Estimated by a model fitted to DFT

compound & system & theory & binding energy (positive if they attract) (Fe_Hf(0) + Zr_Hf(0) → Fe_Hf–Zr_Hf(0)) [eV] \\
\hline
ferroelectric orthorhombic hafnium oxide & Fe atom occupying a Hf lattice site paired with a Zr atom occupying a Hf lattice site & ML-predicted HSE06 hybrid DFT & 0.03 \\